Machine-learning estimates, not calculations

Calculations on Be (0001) deposited on TiO2 (100) (rutile structure) with ML-estimated r²SCAN+rVV10 (remark: this method failed a lab check: a work of adhesion's change between two substrates) yield an interfacial work of separation of 1.37 J/m2.
Calculations on P4/nmm PrOI(001) on Fd-3m ZnCr2O4(100) with ML-estimated r²SCAN+rVV10 yield an interfacial work of separation of 0.74 J/m2.
With ML-estimated r²SCAN+rVV10, we obtain for Fmmm Cs2P3(001) on P3121 BeF2(10-10) an interfacial work of separation of 0.55 J/m2.
With ML-estimated r²SCAN+rVV10, we obtain for C2/m Pt3Si(10-1) on R-3m Bi(01-12) an interfacial work of separation of 1.72 J/m2.
Calculations on the fcc Al (100)/zircon-type NbBO4 (110) interface with ML-estimated r²SCAN+rVV10 (remark: this method failed a lab check: work of separation) yield an interfacial work of separation of 1.69 J/m2.
Calculations on the orthorhombic Cu2SnTe3 (121)/tetragonal Sr4As2O (101) interface with ML-estimated r²SCAN+rVV10 (remark: this method failed a lab check: work of separation) yield an interfacial work of separation of 0.97 J/m2.
With ML-estimated r²SCAN+rVV10, we obtain for the zinc-blende AlSb (111)B/cubic GaSb (111)B interface an interfacial work of separation of 1.46 J/m2.
Calculations on CuAu (101) deposited on PdCoO2 (01−11) (delafossite type) with ML-estimated r²SCAN+rVV10 (remark: this method has passed no lab check, and failed one on pairs that react) yield an interfacial work of separation of 1.77 J/m2.
Calculations on P4/mmm MnIr(110) on Fm-3m ZrO2(111) with ML-estimated r²SCAN+rVV10 (remark: this method failed a lab check: work of separation) yield an interfacial work of separation of 1.53 J/m2.
With ML-estimated r²SCAN+rVV10, we obtain for the rhombohedral UO2F2 (0001)/trigonal HfS2 (0001) interface an interfacial work of separation of 0.18 J/m2.
With ML-estimated r²SCAN+rVV10, we obtain for the cubic TaN (100)/α-SrTa2O6 (100) interface (remark: this method failed a lab check: work of separation) an interfacial work of separation of 1.43 J/m2.
With ML-estimated r²SCAN+rVV10, we obtain for P63/mmc Ho(10-10) on I4/mcm Zr2Si(101) an interfacial work of separation of 2.84 J/m2.